Estimated by a model fitted to DFT

Within ML-r²SCAN+rVV10, P42/ncm AuBr(001) on Pm-3m SrZrO3(100) is found to have a W_sep of 0.3 J m⁻².
Within ML-r²SCAN+rVV10, Ti2AlC(0001) [P63/mmc] with a Nb2AlC(0001) [P63/mmc] overlayer is found to have a W_sep of 5.3 J m⁻².
Zn2PN3(100) [Cmc21] with a MoC(10-10) [P-6m2] overlayer was studied in ML-r²SCAN+rVV10 (remark: this method failed a lab check: work of separation), where its W_sep equals 1.4 J m⁻².
DyH2(110) [Fm-3m] with a W5Si3(101) [I4/mcm] overlayer was studied in ML-r²SCAN+rVV10, where its W_sep equals 2.7 J m⁻².
P4/mbm RbAlF4(100) on C2/c BiVO4(11-1) was studied in ML-r²SCAN+rVV10, where its W_sep equals 0.6 J m⁻².
Within ML-r²SCAN+rVV10, TaSi2(0001) [P6422] with an YbIn(111) [Pm-3m] overlayer is found to have a W_sep of 2.4 J m⁻².
YZn(100) [Pm-3m] with a ZrAl3(101) [I4/mmm] overlayer was studied in ML-r²SCAN+rVV10, where its W_sep equals 2.8 J m⁻².
In2O3(110) [Ia-3] with a SiO2(001) [P41212] overlayer was studied in ML-r²SCAN+rVV10, where its W_sep equals 2.3 J m⁻².
HfS2(0001) [P-3m1] with a MoS2(0001) [R3m] overlayer was studied in ML-r²SCAN+rVV10, where its W_sep equals 0.3 J m⁻².
CdS(110) [F-43m] with a ScAlO3(001) [Pnma] overlayer was studied in ML-r²SCAN+rVV10, where its W_sep equals 0.8 J m⁻².
Within ML-r²SCAN+rVV10, P63/mmc Er(10-11) on Im-3m Nb(110) is found to have a W_sep of 3.1 J m⁻².
LaGa2(0001) [P6/mmm] with a Nb3Au(111) [Pm-3n] overlayer was studied in ML-r²SCAN+rVV10, where its W_sep equals 3.9 J m⁻².